Approximate values from a learned model for possibly hypothetical materials (not calculations):

With ML-r2SCAN+rVV10, we obtain for glassy Hf0.7Nb0.22Ti0.08O1.05N0.7 (remark: a learned potential made the glass) a density (d) of 8.52 g/cc.
With ML-r2SCAN+rVV10, we obtain for amorphous Pd37La32Ge31 oxide (remark: a learned potential made the glass) a density (d) of 5.69 g/cc.